Machine-learning estimates for possibly hypothetical materials (not calculations):

[ML-r2SCAN+rVV10] monoclinic La6AcSb2Se3 (C2/m): heat of formation = -1.7 eV/atom
[ML-RPBE] orthorhombic Sc2NiSn6 (Cmmm), (010) facet: adsorption energy of atomic hydrogen at the GGA-RPBE level = 0.1 eV
[ML-r2SCAN+rVV10] film of Pn-3m Cu2O(111) on P4/nmm WO3(001) (remark: this method failed a lab check): work per unit area to separate the interface into two free surfaces = 0.9 J m⁻²
[ML-r2SCAN with HSE06's shift] amorphous Te50Ta26Al24 oxide (remark: a learned potential made the glass; this method failed a lab check): estimated optical gap E_opt from Tauc extrapolation = 4.0 eV
[ML-r2SCAN+rVV10] orthorhombic BaCaMgTe3 (Pnma), (101) facet: VBM depth below vacuum = 5.0 eV
[ML-DFT-r2SCAN] cubic Eu3InN (Pm-3m), (310) facet: surface formation energy = 0.8 J m⁻²
[ML-DFT-r2SCAN] cubic La6Fe2O9 (Fd-3m): heat of formation = -3.0 eV/atom
[ML-r2SCAN+rVV10] cubic Fr2YInBr6 (Fm-3m): average electron effective mass = 1.0 m0
[ML-r2SCAN+rVV10] monoclinic Cs2HgSe3 (Cc), (010) facet: VBM depth below vacuum = 4.0 eV
[ML-DFT-r2SCAN] hexagonal Hf2TaB6 (P6/mmm): bulk modulus B = 278 GPa
[ML-DFT-r2SCAN] Ag3Sb on CdS(000-1): interfacial energy γ = 0.4 J m⁻²
[ML-r2SCAN+rVV10 with HSE06 band edges] 1T-TaS2/single-layer GaSe contact (remark: this method failed a lab check): n-type Schottky barrier height = 1.8 eV
[ML-HSE06 with spin–orbit coupling] In0.25Al0.75N/Al0.75Ga0.25N on Al0.625Ga0.375N(0001) (remark: this method failed a lab check): conduction band lineup (Al0.75Ga0.25N measured from In0.25Al0.75N) = 1.0 eV
[ML-r2SCAN with HSE06's shift] non-crystalline Si19.9Hf12.6B5.7O37.6N24.1 (remark: a learned potential made the glass; this method failed a lab check): estimated optical gap E_opt from Tauc extrapolation = 4.3 eV
[ML-r2SCAN+rVV10] film of Fd-3m C(100) on C2/m Sb2AsS2(20-1) (remark: this method failed a lab check): work per unit area to separate the interface into two free surfaces = 1.4 J m⁻²
[ML-r2SCAN and r2SCAN+rVV10] Cs2HgSe (Fm-3m): static k value = 11